| Crystal | Symmetry | Method | Result |
|---|---|---|---|
| hexagonal TaS2(0001)/tetragonal BaTe2(112) interface | - | ML-r²SCAN+rVV10 | dipole-induced potential shift at the interface 2.14 eV |
| Pu6GeSb2Te3 | C2/m | ML-DFT (r2SCAN) | lowest plasma frequency ωp 0.63 eV |